# Output of a DFT surrogate for materials that may not exist (not simulated directly)

With ML-DFT-r2SCAN, we obtain for Pd4BMn (Fmmm) a G of 51 GPa. Calculations on CaH6MgNi2 (Fm-3m) with ML-DFT-r2SCAN yield a bulk modulus B0 of 101 GPa. Calculations on a neutral H-site vacancy in Ga2H3Ho2OSc5 (R-3m) (H-rich) with ML-DFT-r2SCAN yield an E_f of 1.8 eV. With ML-DFT-r2SCAN, we obtain for Ti2N/AlGaSb2(110) an interfacial energy of 1.1 J/m². Calculations on BaS(100)/Ca4Bi2O(001) with ML-r²SCAN+rVV10 with HSE06 band edges yield a valence band step from Ca4Bi2O to BaS of -2.8 eV. With ML-DFT-r2SCAN, we obtain for Ag and Cu on each other's sites in AgCuGd (P-62m) (charge: 0) a total energy change on exchanging the positions of two nearby atoms of 0.3 eV. With ML-DFT-HSE06, we obtain for I6Mg2Sn (P2_1) a predicted VBM–CBM gap of 3.2 eV. Calculations on a S-site vacancy in AgInSSe (Cc) with ML-DD-RSH-CAM (remark: further charges may be stable) yield a (0/−) defect level above the top of the valence band of 1.6 eV.